Task: estimate the ML-r2SCAN+rVV10 result for a Nb5Tl4Te5O4(100) slab in Fmm2, No. 42.
Answer: work function Φ 3.83 eV

Task: estimate the ML-r2SCAN result for a ScCuPt2(213) slab in I4/mmm, No. 139.
Answer: work function Φ 4.18 eV

Task: estimate the ML-r2SCAN result for a Ti11IrH24(001) slab in P4/mmm, No. 123.
Answer: work function Φ 4.05 eV

Task: estimate the ML-r2SCAN result for the (110) surface of Ni3PtO in Pm-3m.
Answer: work function Φ 4.61 eV

Task: estimate the ML-r2SCAN result for the (130) surface of VMoB in Cmcm.
Answer: work function Φ 4.62 eV

Task: estimate the ML-r2SCAN result for the (01-15) surface of HfRu8Si7 in R3.
Answer: work function Φ 4.68 eV

Q: What does ML-r2SCAN+rVV10 give for the (111) surface of NbV5Si3 in C2/m?
A: The work function Φ is 4.11 eV.

Task: estimate the ML-r2SCAN result for the (131) surface of CaRhIn2 in Cmcm.
Answer: work function Φ 3.77 eV

Task: estimate the ML-r2SCAN result for a RhIn13Bi13(0001) slab in R3, No. 146.
Answer: work function Φ 4.13 eV

Task: estimate the ML-r2SCAN result for the (001) surface of Pt5S8 in C2/m.
Answer: work function Φ 5.63 eV

Q: What does ML-PBEsol give for a TaSn2(0001) slab in P6222, No. 180?
A: The work function Φ is 4.30 eV.

Task: estimate the ML-r2SCAN result for a Ti5Pd3(001) slab in I4/mcm, No. 140.
Answer: work function Φ 4.02 eV